Estimated by a model fitted to DFT

monoclinic HfO2 (P21/c), first-neighbour pair formed by a single Li interstitial and Na occupying one Hf site by ML-predicted HSE06 => pair binding energy at total charge +2 0.11 eV